compound, theory, remark, result
amorphous Zr47Hf23Al19Ba11 oxide, ML-r²SCAN+rVV10, a learned potential made the glass, Young's modulus 120 GPa
"P42/mnm SnO2(100) on R-3c AlF3(01-12), fit 2", ML-r²SCAN+rVV10 with HSE06 band edges, -, valence band offset Ev(SnO2) − Ev(AlF3) 2.30 eV